However they are worded, all statements below give machine-learned estimates of the named method's results, not calculations or measurements. Some random noise has been added.

The ML-predicted r²SCAN result for the energy of segregation (dopant at the optimal interface site minus dopant in the semiconductor) of arsenic on a host lattice site at the plane of contact between Er₅Si₃ and Si(100) (remark: an idealized interface) is -1.21 eV.
When tin substituting for Si at the buried interface of TiNi₃-covered Si(111) (remark: an idealized interface) is treated with ML-predicted r²SCAN, the dopant segregation energy (positive if the dopant prefers the semiconductor interior to every interface site) is -0.8 eV.
The solute segregation energy (energy with the dopant at its preferred interface site less that with it in the semiconductor) obtained with ML-predicted r²SCAN for the As_Si substitutional defect located at the Si(100)/Hf₄CuSi₄ boundary (remark: an idealized interface) is -1.06 eV.
For the Ru_i defect at the plane of contact between IrSn and Ge(100) (remark: an idealized interface), the bulk-to-interface segregation energy at the ML-predicted r²SCAN level of theory is -1.6 eV.
We report the ML-predicted r²SCAN interfacial segregation energy (energy at the preferred interface site, taking the semiconductor interior as zero) for an interface between Hf₃Si₂ and Si(100) containing one bismuth atom in place of a host Si atom (remark: an idealized interface) as -1.2 eV.
The table lists the ML-predicted r²SCAN segregation energy (negative when the best interface site is more stable than a site inside the semiconductor) for interstitial palladium at an interface site in the Ca (fcc)/Si(111) stack (remark: an idealized interface) as -3.0 eV.
Method: ML-predicted r²SCAN; property: energy of segregation (dopant at the optimal interface site minus dopant in the semiconductor); structure: silicon at a site normally held by Ge sitting between the Y₅Ge₃ film and the Ge(111) surface (remark: an idealized interface); value: about 0.19 eV.
The ML-predicted r²SCAN prediction for the dopant segregation energy (best interface site relative to the semiconductor interior, negative if the interface is preferred) of one beryllium atom in place of a host Si atom at the plane of contact between RhGe and Si(100) (remark: an idealized interface) is -1.8 eV.
In the ML-predicted r²SCAN description of VGe₂ (CrSi2 type) on Si(100) with substitutional germanium at the interface (remark: an idealized interface), the interface segregation energy (lowest-energy interface site minus semiconductor bulk site) is about -0.07 eV.
The bulk-to-interface segregation energy for hydrogen at an interstitial site where TiB₂ meets Si(111) (remark: an idealized interface), according to ML-predicted r²SCAN, is -1.5 eV.
In the ML-predicted r²SCAN description of interstitial lithium at an interface site in the ErSi/Si(110) stack (remark: an idealized interface), the dopant segregation energy (positive if the dopant prefers the semiconductor interior to every interface site) is -0.34 eV.
We report the ML-predicted r²SCAN interface segregation energy (lowest-energy interface site minus semiconductor bulk site) for the amorphous AlO₁.₂₉N₀.₁₄/Si(100) interface with an extra sulfur atom between lattice sites (remark: an idealized interface; a learned potential made the glass) as -2.04 eV.
Question: For one phosphorus atom in place of a host Ge atom at the plane of contact between TiSi and Ge(110) (remark: an idealized interface), what is the dopant segregation energy (best interface site relative to the semiconductor interior, negative if the interface is preferred) in ML-predicted r²SCAN? Answer: about -1.9 eV.
If ML-predicted r²SCAN is used for an extra hafnium atom between lattice sites sitting between the Ti film and the SiGe(100) surface (remark: an idealized interface), the resulting segregation energy (dopant energy at the best interface site minus that inside the semiconductor) is about -3.87 eV.
In ML-predicted r²SCAN, the solute segregation energy (energy with the dopant at its preferred interface site less that with it in the semiconductor) associated with boron on a host lattice site at the interface between V₃Ge (relaxed from COD 1538974) and Ge(110) (remark: an idealized interface) is -0.31 eV.
Note that the ML-predicted r²SCAN best-site segregation energy for an interface between amorphous Dy₀.₆Hf₀.₄O₁.₇ and SiGe₃(001) containing the palladium interstitial (remark: an idealized interface; a learned potential made the glass) is -1.7 eV.
